Output of a DFT surrogate for materials that may not exist (not calculations):

ML-r2SCAN meta-GGA predicts that the Ca2GeO4 (1-10) surface (P-1, no. 2) has a surface energy per unit area of 0.84 J/m².
ML-r2SCAN with HSE06 band edges gives ScNiGa2/SiGe(100) (remark: this method failed a lab check) an n-type Schottky barrier of 0.39 eV.